These calculated values have been blurred a little, so none is exact

[approximate HSE06] 4H-SiC (P6_3mc), O at an interstitial site neighboring a Ga substitutional on Si (O_i–Ga_Si): E_bind ((Ga_Si–O_i)^• formed from Ga_Si^× + O_i^•, isolated defects minus complex) = 1.5 eV
[approximate HSE06] C-type Y2O3, missing Y atom neighboring a Ge substitutional on Y (V_Y–Ge_Y) (remark: Ge_Y–v_Y(-4) may not be converged): charge-state transition level (4-/2-) referenced to the VBM = 4.55 eV
[approximate r²SCAN] La2O3 (P-3m1), Ga interstitial migration, hexagonal, charge state +3 (remark: The lowest form's or the saddle's largest moves, in the smaller cell and then in HSE06, add up to over 0.8 Å, so HSE06's value is less sure): Em in the (0 0 1) plane = 1.27 eV
[approximate HSE06] m-ZrO2, N substitutional on O neighboring a Hf substitutional on Zr (N_O–Hf_Zr): E_bind ((Hf_Zr–N_O)′ formed from Hf_Zr^× + N_O′, isolated defects minus complex) = -0.3 eV